These calculated values have been blurred a little, so none is exact.

Density functional theory with approximate DFT (r2SCAN) puts the energy relative to the main interface site (as an interstitial, in the interface) for the AlAs/GaAs(001) heterojunction with an interfacial F interstitial (1.56×10¹⁴ cm⁻²) at about -0.03 eV.
In this work, the transition level below conduction band (-1/-2) for In on Ga's site next to Li on Ga's site in β-Ga2O3 (C2/m) at the approximate hybrid DFT (HSE06) level is 2.58 eV.
The segregation energy (from the interior of Si) obtained with approximate DFT (r2SCAN) for Si0.5Ge0.5 on (111) Si with Se substitution for either Ge or Si at the interface (1.95×10¹⁴ cm⁻²) (remark: the alloy is an ordered stand-in) is about -0.03 eV.
[approximate hybrid DFT (HSE06)] The binding energy (positive if they attract) (between neutral defects) for a defect pair of an interstitial hydrogen atom and a phosphorus-for-silicon substitution in tetragonal hafnium(IV) silicate (HfSiO4) (I41/amd) is about 3.9 eV.
The electron barrier from the lower sheet into the upper that approximate r2SCAN+rVV10 with HSE06 band edges assigns to LaOCl/YOI bilayer is about -0.1 eV.
Next is Mg substituting for Ga or In at the In0.25Ga0.75N/GaN(0001) interface (2.85×10¹⁴ cm⁻²), where approximate hybrid DFT (HSE06) puts the segregation energy (from the interior of In0.25Ga0.75N) at about 0.02 eV.
The approximate hybrid DFT (HSE06) prediction for the energy relative to the main interface site (in place of As, in the first atomic layer of In0.5Ga0.5As) of Sb substituting for As or P at the In0.5Ga0.5As/InP(001) interface (1.43×10¹⁴ cm⁻²) is about -0.02 eV.
Density functional theory with approximate PBE0 puts the binding energy (positive if they attract) (In_Hf(0) + F_i(0) → In_Hf–F_i(0)) for a defect pair of an interstitial fluorine atom and an indium-for-hafnium substitution in monoclinic hafnium(IV) oxide (P21/c) (remark: In_Hf–F_i(0) can rearrange into a lower defect; the host may rearrange around In_Hf–F_i(0); In_Hf–F_i can rearrange into a lower defect; the host may rearrange around F_i(0); F_i can rearrange into a lower defect) at about 1.84 eV.
Approximate hybrid DFT (HSE06) puts the metastable transition level above valence band (+1/0) for a vacancy of O next to interstitial H in monoclinic HfO2 (P21/c) (remark: the atom fills the vacancy) at 5.71 eV.
This section concerns interstitial vanadium diffusion in monoclinic aluminum(III) oxide (Al2O3) (C2/m, θ-phase, doubly positive, unpaired electrons: 3) (remark: r2SCAN's barrier changed by +0.36 eV from the smaller supercell to the larger, so it may not be converged in the cell's size; By the program's test, r2SCAN's top is a crossing of two electronic states, and not a smooth saddle), whose upper bound on the migration barrier (within the (2 0 -1) plane) in approximate DFT (r2SCAN) is 1.6 eV.
We report the approximate hybrid DFT (HSE06) binding energy (positive if they attract) (between neutral defects) for a defect pair of a tantalum-for-hafnium substitution and a strontium-for-hafnium substitution in polar orthorhombic hafnium(IV) oxide (Pca21) as 3.88 eV.
The approximate hybrid DFT (HSE06) data give the transition level above valence band (+1/0) for As on B's site in cubic BAs (F-43m) as about 1.88 eV.
The table lists the approximate HSE06+SOC hole barrier from the first layer into the second for the interface of Ge with Si0.5625Ge0.3125Sn0.125 on a (001) Ge substrate as 0.02 eV.
